Predictions of a model fitted to DFT for possibly hypothetical materials

CaTiO3/LaAlxSc1−xO3 (x = 0.5), (001) orientation, at the in-plane lattice constant of CaZr0.5Ge0.5O3 by an ML model of a dielectric-dependent hybrid+SOC (remark: this method failed a lab check) -> conduction band offset Ec(second layer) − Ec(first layer) 2.47 eV
YInO3/Ca0.5Pb0.5Hf0.5Ti0.5O3, (001) orientation, at the in-plane lattice constant of Ba0.5Sr0.5Zr0.25Ti0.75O3 by an ML model of a dielectric-dependent hybrid+SOC (remark: this method failed a lab check) -> conduction band offset Ec(second layer) − Ec(first layer) -0.72 eV
AgNbO3/BaxSr1−xTiO3 (x = 0.5), (001) orientation, at the in-plane lattice constant of LaGaO3 by an ML model of a dielectric-dependent hybrid+SOC (remark: this method failed a lab check) -> conduction band offset Ec(second layer) − Ec(first layer) 0.57 eV
LaLuO3/BaSn0.5Ge0.5O3 on GdScO3(001) by an ML model of a dielectric-dependent hybrid+SOC (remark: this method failed a lab check) -> conduction band offset Ec(second layer) − Ec(first layer) -4.04 eV
β-(AlxIn1−x)2O3 (x = 0.75)/β-Al0.25In0.25Ga1.5O3, (001) orientation, at the in-plane lattice constant of β-Ga2O3 by an ML model of a dielectric-dependent hybrid+SOC (remark: this method failed a lab check) -> conduction band offset Ec(second layer) − Ec(first layer) -0.77 eV
β-AlInxGa1−xO3 (x = 0.5)/β-(AlxIn1−x)2O3 (x = 0.75), (001) orientation, at the in-plane lattice constant of β-Al0.5Ga1.5O3 by an ML model of a dielectric-dependent hybrid+SOC (remark: this method failed a lab check) -> conduction band offset Ec(second layer) − Ec(first layer) 0.72 eV
PbSnO3/CaZrxTi1−xO3 (x = 0.75), (001) orientation, at the in-plane lattice constant of Ba0.5Ca0.5HfO3 by an ML model of a dielectric-dependent hybrid+SOC (remark: this method failed a lab check) -> conduction band offset Ec(second layer) − Ec(first layer) 0.95 eV
β-Al0.25In0.25Ga1.5O3/β-(AlxGa1−x)2O3 (x = 0.75), (001) orientation, at the in-plane lattice constant of β-Al0.75In0.25GaO3 by an ML model of a dielectric-dependent hybrid+SOC (remark: this method failed a lab check) -> conduction band offset Ec(second layer) − Ec(first layer) 1.25 eV